Output of a DFT surrogate

[ML-r2SCAN+U] CoTiO4 in I41md: hole mass = 1.66 mₑ
[ML-r²SCAN] Y2InO4Cl in Cmcm: hole mass = 2.82 mₑ
[ML-r2SCAN, without spin-orbit coupling, averaged at 300 K, over all directions] Ti3SnO8 in Cmmm: ⟨m_h*⟩ = 1.81 mₑ
[ML-r²SCAN] Ba3EuGa4Cu4P8 in P21/c: hole mass = 2.48 mₑ
[ML-r2SCAN+rVV10] Se19H17NO3 in I41/amd: hole mass = 4.5 mₑ
[ML-r²SCAN] BaGa2Ge2O8 in Pm: hole mass = 12.7 mₑ
[ML-r²SCAN] KMg4(PO4)3 in Pnnm: hole mass = 8.8 mₑ
[ML-r2SCAN+rVV10] LiFeGeO4 in Pc: hole mass = 9.2 mₑ
[ML-r²SCAN] Cs3AsF6 in P4/mnc: hole mass = 4.0 mₑ
[ML-r²SCAN] LaBiZnO4 in P-1: hole mass = 3.5 mₑ
[ML-r²SCAN] Pd2TeF8 in C2/m: hole mass = 2.64 mₑ
[ML-r2SCAN+rVV10] Cs3LaNb2S6 in P-1: hole mass = 1.51 mₑ
[ML-r²SCAN] Ba6N3BrF2 in P-3m1: hole mass = 3.3 mₑ
[ML-r²SCAN] Al4O4BrF3 in P4mm: hole mass = 1.80 mₑ
[ML-r²SCAN] CdZnSi2As4 in I-4: hole mass = 0.37 mₑ
[ML-r2SCAN+rVV10] C12H12O7 in P-1: hole mass = 9.8 mₑ
[ML-r2SCAN+rVV10] CaPb2P2 in P63/mmc: hole mass = 0.265 mₑ
[ML-r²SCAN] As2TeO8 in C2/m: hole mass = 3.5 mₑ
[ML-r2SCAN+U] AgAc3Hg2O9 in P321: hole mass = 3.4 mₑ
[ML-r²SCAN] Zn3Pt2O7 in Cmc21: hole mass = 2.72 mₑ
[ML-r2SCAN+rVV10] Cs2KInP2 in C2/c: hole mass = 1.83 mₑ
[ML-r2SCAN, averaged at 300 K, over all directions] BaMoN3 in P2: ⟨m_h*⟩ = 2.25 mₑ
[ML-r²SCAN] RbPdF3 in P21/m: hole mass = 3.21 mₑ
[ML-r2SCAN+U] Sr(VO)2(PO4)2·4H2O in P1: hole mass = 10.0 mₑ
[ML-r²SCAN] KCd2Zn2As3 in R-3m: hole mass = 0.39 mₑ
[ML-r2SCAN+rVV10] NaLiGeCl6 in P-31c: hole mass = 7.1 mₑ
[ML-r2SCAN+rVV10] Na5Np5H12Br18 in P42/mcm: hole mass = 33 mₑ
[ML-r2SCAN+rVV10] C13H19NO5 in P21: hole mass = 11.2 mₑ
[ML-r²SCAN] BaPdSc2O6 in I4/mmm: hole mass = 2.44 mₑ
[ML-r2SCAN+U] Co2NiSiO6 in R3: hole mass = 6.1 mₑ
[ML-r²SCAN] LaBiSnO6 in P-31c: hole mass = 4.7 mₑ
[ML-r2SCAN+U] Cs2Ni3F8 in C2/m: hole mass = 14.3 mₑ